Surrogate-model predictions

We ran ML-estimated r2SCAN+rVV10 on P6/mmm BaAg5(11-21) grown on P6/mmm YCu5(10-10) and found that its separation work is 1.87 J/m².

When R-3m RbDyS2(0001) grown on C2/m As2Te3(100) is calculated with ML-estimated r2SCAN+rVV10, the separation work is 0.31 J/m².

When P4/nmm TaMoN(001) grown on P63/mmc Nb2GaC(0001) is calculated with ML-estimated r2SCAN+rVV10, the separation work is 3.21 J/m².

We ran ML-estimated r2SCAN+rVV10 on P42/mmc PtS(110) grown on I41/amd ScVO4(110) and found that its separation work is 0.65 J/m².

When Pm-3m KNiF3(100) grown on Fd-3m MgIn2S4(100) is calculated with ML-estimated r2SCAN+rVV10, the separation work is 0.53 J/m².

We ran ML-estimated r2SCAN+rVV10 on P63/mmc C(0001) on F-43m CuI(110) (remark: this method failed a lab check: work of separation) and found that its separation work is 0.24 J/m².

We ran ML-estimated r2SCAN+rVV10 on R-3 BaSnF6(11-20) grown on Fd-3m Bi2Sn2O7(110) and found that its separation work is 0.38 J/m².

We ran ML-estimated r2SCAN+rVV10 on Al(001)/Ga-ended Ti2GaC(0001) (211 MAX structure) (remark: this method has passed no lab check, and failed one on pairs that react) and found that its ideal work of separation (W_sep) is 2.2 J/m².

When Pm-3m NbIr3(100) grown on Pnma SnS(100) is calculated with ML-estimated r2SCAN+rVV10 (remark: this method failed a lab check: work of separation), the separation work is 2.24 J/m².

When I-42d CuInS2(110) grown on I4/m Ga2Te5(101) is calculated with ML-estimated r2SCAN+rVV10, the separation work is 0.88 J/m².

When Pm-3m ScPt(111) grown on R-3m Bi2Se3(0001) is calculated with ML-estimated r2SCAN+rVV10 (remark: this method failed a lab check: work of separation), the separation work is 1.75 J/m².

When P63/mmc VP(10-10) on P-62m TaN(11-20) is calculated with ML-estimated r2SCAN+rVV10, the separation work is 1.7 J/m².

We ran ML-estimated r2SCAN+rVV10 on P63/mmc MnTe(10-12) on Pnma SnSe(100) and found that its separation work is 0.45 J/m².

We ran ML-estimated r2SCAN+rVV10 on Pm-3m LaMg(110) grown on Fm-3m Tl2PtCl6(110) (remark: this method failed a lab check: work of separation) and found that its separation work is 2.07 J/m².

When P-6m2 MoP(0001) on I-42d CdGeAs2(110) is calculated with ML-estimated r2SCAN+rVV10 (remark: this method failed a lab check: work of separation), the separation work is 3.32 J/m².

We ran ML-estimated r2SCAN+rVV10 on Pca21 HfO2(110) grown on R-3m LiCoO2(0001) and found that its separation work is 1.97 J/m².

When Pm-3m YbHg(100) grown on P63/mmc AlTi4N3(0001) is calculated with ML-estimated r2SCAN+rVV10, the separation work is 3.03 J/m².

When Pm-3m SrHg(111) grown on P63/mmc Tc(10-11) is calculated with ML-estimated r2SCAN+rVV10, the separation work is 2.4 J/m².

We ran ML-estimated r2SCAN+rVV10 on CoAl(110)/TiSi-ended Ti5Si3(0001) (Mn5Si3 structure) (remark: this method has passed no lab check, and failed one on pairs that react) and found that its ideal work of separation (W_sep) is 3.44 J/m².

We ran ML-estimated r2SCAN+rVV10 on P63/mmc Cd(0001) grown on P6322 BaAl2O4(0001) (remark: this method failed a lab check: work of separation) and found that its separation work is 0.67 J/m².

When C2221 BaNb2O6(010) grown on Cmcm BaCu4S3(010) is calculated with ML-estimated r2SCAN+rVV10, the separation work is 0.69 J/m².

We ran ML-estimated r2SCAN+rVV10 on Fm-3m BaTe(100) grown on P-3m1 MgI2(0001) and found that its separation work is 0.21 J/m².

When Fm-3m Ca(110) on Ibam Ba2ZnAs2(110) is calculated with ML-estimated r2SCAN+rVV10 (remark: this method failed a lab check: work of separation), the separation work is 0.82 J/m².

We ran ML-estimated r2SCAN+rVV10 on Fm-3m NiSi2(111) grown on P-3m1 Ag2BaS2(0001) (remark: this method failed a lab check: work of separation) and found that its separation work is 1.12 J/m².